Estimates from a network trained on simulations for materials that may not exist:

When a (110)-oriented surface of orthorhombic Ca4OS3 (space group Pmn21, no. 31) (from the bulk band edges) is calculated with ML-DFT-HSE06, the ionization energy is 5.61 eV.